{"formula": "amorphous Ge0.8Mg0.2O1.8 on 4H-SiC", "xc": "ML-r2SCAN with hybrid band edges", "remark": "a learned potential made the glass; this method failed a lab check", "electron barrier [eV]": 0.0}
{"formula": "GaAs channel with an amorphous Si0.4Ti0.6O2 dielectric", "xc": "ML-r2SCAN with hybrid band edges", "remark": "a learned potential made the glass; this method failed a lab check", "electron barrier [eV]": 1.3}